# Surrogate-model predictions for real and hypothetical materials (not first-principles results)

Calculations on amorphous Si66B34 oxynitride with 11% N with ML-r²SCAN+rVV10 (remark: a learned potential made the glass) yield a Young's modulus of 60 GPa.

Calculations on the β-Al₁.₅In₀.₂₅Ga₀.₂₅O₃/β-(AlₓGa₁₋ₓ)₂O₃ (x = 0.375) heterojunction (substrate: β-Al₀.₅Ga₁.₅O₃(001)) with an ML model of a dielectric-dependent hybrid + spin-orbit coupling (remark: this method failed a lab check) yield an electron barrier from the first layer into the second of -0.22 eV.